A fitted model's guesses for materials that may not exist (not calculations).

crystal & symmetry & method & static dielectric constant \\
\hline
FeTiO3 & C2/c & ML-r2SCAN+U and HSE06 & 22.7 \\
orthorhombic SrBi2O4 & Pbcm, No. 57 & ML-r²SCAN & 14.1 \\